## ScTi2Cu4 (I4/mmm)
ML-DFT-r2SCAN results
Debye temperature (ΘD): 406 K

## CaSe(100) grown on BaMg2Bi2(0001)
ML-r2SCAN+rVV10 with HSE06 band edges results
conduction band offset Ec(CaSe) − Ec(BaMg2Bi2): 0.14 eV

## ScGeSe4 (Immm)
ML-DFT-r2SCAN results
DOS at the Fermi level: 0.351 per eV per atom

## ZrSiGeO6 (I41/a)
ML-DFT-r2SCAN results
electron polaron coupling constant α: 3.67

## MgSc2Te2SeO (C2)
ML-r2SCAN+rVV10 results
AU: 0.67

## Ba2CdSe3 (Pnma)
ML-r2SCAN+rVV10 results
maximum ωLO(Γ): 200 cm⁻¹

## La2CuRuO6 (P-1), T/K = 300
ML-r2SCAN+U results
κph: 2.78 W/m·K

## Sr2CaMgCu4S8 (Cm)
ML-r2SCAN shifted to the HSE06 gap results
static index of refraction (electronic only): 2.70

## amorphous silicon aluminum oxynitride (Si0.77Al0.23O0.962N0.615)
ML-r2SCAN with HSE06's shift results
remark: a learned potential made the glass; this method failed a lab check
n (λ = 633 nm): 1.736

## Ru2CuSn (Pm)
ML-DFT-r2SCAN results
imaginary part of the dielectric function at 633 nm: 26.6

## TiSn(AsO4)2 (Pc)
ML-DFT-r2SCAN results
bandgap (r2SCAN, SOC not included): 2.41 eV

## BaInSn4 (F-43m)
ML-DFT-r2SCAN results
predicted band gap including spin-orbit coupling: 0.00 eV

## BaV12Cu2Pb2WO28 (R3)
ML-DFT-HSE06 results
normal-incidence reflectance below the band gap: 0.201

## ScRh6Al5 (Cmmm)
ML-DFT-r2SCAN results
square root of the mean-square Fermi velocity: 5.83 ×10⁵ m/s

## Ca3LaMnFe2OsO12 (P2/c)
ML-r2SCAN+U+rVV10 results
modulus of elasticity: 202 GPa

## Ti2Ir2Ga (P42/mnm)
ML-DFT-r2SCAN results
reflectance at 550 nm: 54.5 %